# Properties predicted by machine learning

Compound, Symmetry, Method, Result
Sn4Cu3O12, Im-3, ML-r²SCAN, magnetisation 0.076 T
Cd5Ca3Sr2Te10, R-3m, ML-r²SCAN, vibrational free energy (298 K) -65 meV/atom